Surrogate-model predictions

formula; theory; interfacial work of separation [J/m²]
chalcopyrite-type ZnSnSb2 (110)/cubic BaF2 (110) junction; ML-r²SCAN+rVV10; 0.5